README: all listed values are machine-learned estimates of what the stated method would give and should not be cited as calculations or measurements. Some random noise has been added.

System: interstitial Co next to interstitial S in 2H-WSe2 (P63/mmc); functional: ML-hybrid DFT (HSE06); binding energy (positive if they attract) (between neutral defects): about 0.8 eV.
For reference, the ML-DFT (r2SCAN) segregation energy (energy change on moving the dopant from inside the semiconductor to its most stable interface site) for an interstitial Ni atom at the plane of contact between ZrSi2 and Ge (111) (remark: an idealized interface) is -1.89 eV.
What does ML-r²SCAN+rVV10 give for the relaxed work of separation (impurity left on the energetically preferred surface) of the Ta (110)/TiSi2 (010) (C54 structure) boundary decorated with Mg impurities at 7.9e14 cm⁻² (remark: this method has passed no lab check, and failed one on pairs that react)? 2.6 J/m^2.
This section concerns one Nb atom in an interstitial position located at the Si (110)/GdSi (FeB type) boundary (remark: an idealized interface), whose segregation energy (dopant energy at the best interface site minus that inside the semiconductor) in ML-DFT (r2SCAN) is -2.1 eV.
In the ML-hybrid DFT (HSE06) description of a dopant-vacancy complex of composition Sn3V in diamond-cubic Ge (Fd-3m) with the Au_i defect attached, the capture energy (drop in energy on adding one neutral interstitial to the neutral cluster) is 3.26 eV.
ML-hybrid DFT (HSE06) puts the E_b (> 0 is attractive) for neutral pair from neutral constituents for a pair made of Bi at the N position and F at the N position in wurtzite gallium(III) nitride at 0.8 eV.
ML-hybrid DFT (HSE06) puts the binding energy of the added interstitial for diamond-cubic Ge (Fd-3m) containing an interstitial Li atom attached to the BiV complex (remark: all defects neutral) at 1.1 eV.
Modelling the Pb (111)/La2SiO5 (100) (X1 oxyorthosilicate structure) stack with 9.5 atoms of P per square nanometre between the layers (remark: this method failed a lab check: a work of adhesion's change between two substrates) with ML-r²SCAN+rVV10, one finds that the work of separation (relaxed separated slabs minus the joined interface, per unit area, with the impurity on its preferred side) is 0.73 J/m^2.
The ML-DFT (r2SCAN) value of the interfacial dopant segregation energy for substitutional B where Ta2AlC meets Si (001) (remark: an idealized interface) is -0.7 eV.
The predicted bulk-to-interface segregation energy for the EuSi2/Si (110) heterointerface hosting Te on a host lattice site (remark: an idealized interface), using ML-DFT (r2SCAN), is about -2.8 eV.
Method: ML-DFT (r2SCAN); property: bulk-to-interface segregation energy; structure: an interface between Ga0.9Al0.1O1.5 and Si (001) containing the Pd interstitial (remark: an idealized interface; a learned potential made the glass); value: 0.1 eV.
In this work, the interface segregation energy for an extra B atom between lattice sites at an interface site in the Mg2La/Si (111) stack (remark: an idealized interface) at the ML-DFT (r2SCAN) level is -3.8 eV.
Evaluating the complex binding energy (positive if bound) for neutral defects for F on P's site next to interstitial Cr in zinc-blende InP (F-43m) with ML-hybrid DFT (HSE06) gives about 1.5 eV.
Within the ML-hybrid DFT (HSE06) approximation, the binding energy of the complex (neutral defects, isolated defects minus complex) for the Pd_Si–Nᵢ pair in zinc-blende SiGe (chemically ordered alloy) takes the value 1.60 eV.
Evaluating the relaxed separation work (lower of the values for leaving the impurity on the film or on the substrate) for an overlayer of Cu (111) on N-terminated TaN (10-12) (tungsten carbide structure) with O impurities at 9.7e14 cm⁻² at the buried interface (remark: this method has passed no lab check, and failed one on pairs that react) with ML-r²SCAN+rVV10 gives about 0.64 J/m^2.
We consider Co on Si's site next to Li on Si's site in zinc-blende SiGe (F-43m, an ordered alloy), for which the ML-hybrid DFT (HSE06) binding energy of the complex (neutral pair from neutral constituents, energy released on pairing) is about 0.83 eV.
Here the relaxed work of separation (impurity left on the energetically preferred surface) for the Ir (001)/Ni2Si (210) (Co2Si structure) interface with F at 8.1 atoms per nm² (remark: not checked against measurements) is given by ML-DFT (r2SCAN) as 0.81 J/m^2.
Note that the ML-hybrid DFT (HSE06) complex binding energy (positive = bound) for neutral pair from neutral constituents for the (Ba$_{Ge}$–C$_{i}$) defect complex in Ge is 1.48 eV.
